Predictions of a model fitted to DFT for possibly hypothetical materials (not calculations)

With ML-r²SCAN+rVV10, we obtain for tetragonal Hg2IF (P-421m) a volume of 27.6 Å³ per atom.
Calculations on hexagonal Ti2MnIn6 (P6/mmm) with ML-r2SCAN meta-GGA yield a volume of 21.2 Å³ per atom.
Calculations on orthorhombic RbP2Cl7 (Pnma) with ML-r2SCAN meta-GGA yield a volume of 29.0 Å³ per atom.
With ML-r²SCAN+rVV10, we obtain for tetragonal CaTiSb2As (P4/nmm) a volume of 24.6 Å³ per atom.
Calculations on Ca4Sr4PtHf7O24 (Pm) with ML-r²SCAN+rVV10 yield a volume of 13.0 Å³ per atom.
With ML-r2SCAN meta-GGA, we obtain for orthorhombic Sc5MgIn6 (Immm) a volume of 22.1 Å³ per atom.
Calculations on ZrTi (Pmma) with ML-GGA-PBEsol yield a volume of 19.5 Å³ per atom.
With ML-HSE06 hybrid DFT, we obtain for rhombohedral CaLa2PtO6 (R-3) a volume of 13.7 Å³ per atom.